Surrogate-model predictions

When a complex of C replacing a Zr atom and W on the Zr site in monoclinic ZrO2 (P21/c) is calculated with surrogate HSE06, the pair binding energy at total charge +1 is 0.7 eV.